Machine-learning estimates, not calculations

With surrogate r2SCAN+rVV10, we obtain for hexagonal SrPd5(10-10) covered by tetragonal WB(001) a work of separation W_sep of 3.72 J/m^2.
Calculations on rhombohedral SmSI(0001) covered by PbFCl-type NdOCl(001) with surrogate r2SCAN+rVV10 yield a work of separation W_sep of 0.21 J/m^2.
Calculations on monoclinic Ga2O3(100) covered by α-Pt2Si(101) with surrogate r2SCAN+rVV10 (remark: this method failed a lab check: work of separation) yield a work of separation W_sep of 0.61 J/m^2.
With surrogate r2SCAN+rVV10, we obtain for Fd-3m HfW2(100) on Fm-3m CsF(100) (remark: this method failed a lab check: work of separation) a work of separation W_sep of 1.06 J/m^2.
Calculations on hexagonal MoS2(0001) covered by cubic CsH(100) with surrogate r2SCAN+rVV10 yield a work of separation W_sep of 0.28 J/m^2.
With surrogate r2SCAN+rVV10, we obtain for Cmcm NiB(010) on I4/mcm Zr2Ni(211) a work of separation W_sep of 4.03 J/m^2.
With surrogate r2SCAN+rVV10, we obtain for bcc Ta(111) covered by hcp Er(0001) a work of separation W_sep of 3.46 J/m^2.
With surrogate r2SCAN+rVV10, we obtain for orthorhombic OsAs2(010) covered by tetragonal Mn3Ga(001) (remark: this method failed a lab check: work of separation) a work of separation W_sep of 3.01 J/m^2.
With surrogate r2SCAN+rVV10, we obtain for P-62m Pt2Ge(10-11) on P41212 SiO2(100) (remark: this method failed a lab check: work of separation) a work of separation W_sep of 1.99 J/m^2.
With surrogate r2SCAN+rVV10, we obtain for R-3m NiBr2(0001) on P-3m1 ZrS2(0001) a work of separation W_sep of 0.25 J/m^2.
With surrogate r2SCAN+rVV10, we obtain for hexagonal LiPd(10-11) covered by CaCu5-type YCo5(11-21) a work of separation W_sep of 3.08 J/m^2.
With surrogate r2SCAN+rVV10, we obtain for hcp Os(0001) covered by hexagonal Pt2B(0001) a work of separation W_sep of 4.25 J/m^2.
Calculations on the Ce(001)/B-ended MgB2(10−14) (aluminium diboride structure) interface with surrogate r2SCAN+rVV10 (remark: this method has passed no lab check, and failed one on pairs that react) yield a work of separation W_sep of 2.65 J/m^2.
With surrogate r2SCAN+rVV10, we obtain for Ru(0001) on MoB(110) (α-MoB structure) (remark: this method has passed no lab check, and failed one on pairs that react) a work of separation W_sep of 4.7 J/m^2.
Calculations on cubic ScSe(100) covered by cubic TaN(100) with surrogate r2SCAN+rVV10 yield a work of separation W_sep of 1.19 J/m^2.
Calculations on I-4 Ni3P(100) on Cmcm ScSi(111) with surrogate r2SCAN+rVV10 yield a work of separation W_sep of 3.03 J/m^2.